Approximate values from a learned model for known or invented materials

With ML-DFT (r2SCAN), we obtain for La2IrPt3 (Fddd) a speed of longitudinal sound waves of 3.8 km s⁻¹.
Calculations on Sc6Ta2BiF19 (P-6m2) with ML-r2SCAN+rVV10 yield a speed of longitudinal sound waves of 5.3 km s⁻¹.
Calculations on Bi3Mn4InO14 (R32) with ML-r2SCAN+U yield a speed of longitudinal sound waves of 5.8 km s⁻¹.
With ML-DFT (r2SCAN), we obtain for Ca2MgWO6 (I4/m) a speed of longitudinal sound waves of 6.8 km s⁻¹.
With ML-DFT (r2SCAN), we obtain for Sc3Co7Ni2 (R-3m) a speed of longitudinal sound waves of 5.5 km s⁻¹.
Calculations on Ca2PtAs (Cmcm) with ML-DFT (r2SCAN) yield a speed of longitudinal sound waves of 3.9 km s⁻¹.
Calculations on Sr2Ti3O8 (R-3m) with ML-DFT (r2SCAN) yield a speed of longitudinal sound waves of 6.9 km s⁻¹.
Calculations on SrRh5P2 (Immm) with ML-DFT (r2SCAN) yield a speed of longitudinal sound waves of 5.4 km s⁻¹.
Calculations on LaPd2Bi (Pmmn) with ML-r2SCAN+rVV10 yield a speed of longitudinal sound waves of 3.3 km s⁻¹.
With ML-DFT (r2SCAN), we obtain for Sc5AsN4 (I4/m) a speed of longitudinal sound waves of 8.7 km s⁻¹.
Calculations on BaZrRhO6 (P312) with ML-r2SCAN+U yield a speed of longitudinal sound waves of 5.2 km s⁻¹.
With ML-DFT (r2SCAN), we obtain for EuCaOTe2 (C2/m) a speed of longitudinal sound waves of 3.5 km s⁻¹.
With ML-DFT (r2SCAN), we obtain for TiAuZnAl (Pmmm) a speed of longitudinal sound waves of 4.9 km s⁻¹.
With ML-r2SCAN+rVV10, we obtain for Sc9Ga3Se13S3 (Cc) a speed of longitudinal sound waves of 4.8 km s⁻¹.
With ML-DFT (r2SCAN), we obtain for ZrNb3C2 (P-3m1) a speed of longitudinal sound waves of 6.6 km s⁻¹.
With ML-r2SCAN+U, we obtain for Ni3CrF6 (R-3) a speed of longitudinal sound waves of 5.3 km s⁻¹.
With ML-r2SCAN+U, we obtain for RbSnCuF7 (Pnna) a speed of longitudinal sound waves of 3.6 km s⁻¹.
With ML-DFT (r2SCAN), we obtain for Sc3TiRu4 (R-3m) a speed of longitudinal sound waves of 5.9 km s⁻¹.
With ML-DFT (r2SCAN), we obtain for Ti10AuSb5 (I422) a speed of longitudinal sound waves of 5.4 km s⁻¹.
With ML-DFT (r2SCAN), we obtain for Y11Zr6Ni5Ge4 (P4/mmm) a speed of longitudinal sound waves of 4.8 km s⁻¹.
Calculations on TiFeMnAl (F-43m) with ML-DFT (r2SCAN) yield a speed of longitudinal sound waves of 6.1 km s⁻¹.
Calculations on Hf2Ti2Zn3Rh (P4/mmm) with ML-DFT (r2SCAN) yield a speed of longitudinal sound waves of 4.6 km s⁻¹.
With ML-DFT (r2SCAN), we obtain for CaPm3U3Sn9Ir3 (P-4m2) a speed of longitudinal sound waves of 3.7 km s⁻¹.
With ML-DFT (r2SCAN), we obtain for BaRu2O4 (Fd-3m) a speed of longitudinal sound waves of 5.1 km s⁻¹.